Surrogate-model predictions

estimated r2SCAN+rVV10 run on Fd-3m Bi2Ru2O7(100) on Fm-3m LaSb(100) finished: work of separation per unit area = 1.7 J m⁻²
estimated r2SCAN+rVV10 run on Cd(0001) coating on orthorhombic perovskite-type LaInO3(010) (remark: this method failed a lab check: a work of adhesion's change between two substrates) finished: interface separation energy = 1.8 J m⁻²
estimated r2SCAN+rVV10 run on P63/mmc Be(0001) on C2/m NbTe2(20-1) finished: work of separation per unit area = 0.47 J m⁻²
estimated r2SCAN+rVV10 run on Cd(0001) with an YCu5(10-10) overlayer finished: work of separation per unit area = 1.83 J m⁻²
estimated r2SCAN+rVV10 run on Fm-3m YH2(110) on Pca21 ZrO2(210) (remark: this method failed a lab check: work of separation) finished: work of separation per unit area = 1.77 J m⁻²
estimated r2SCAN+rVV10 run on tetragonal BaTiO3(100) with a K2UO4(001) overlayer finished: work of separation per unit area = 0.69 J m⁻²
estimated r2SCAN+rVV10 run on Fm-3m Al(111) on R-3m BaTiF6(11-20) (remark: this method failed a lab check: work of separation) finished: work of separation per unit area = 0.43 J m⁻²
estimated r2SCAN+rVV10 run on orthorhombic perovskite BaTiO3(010) with a SiS2(100) overlayer finished: work of separation per unit area = 0.26 J m⁻²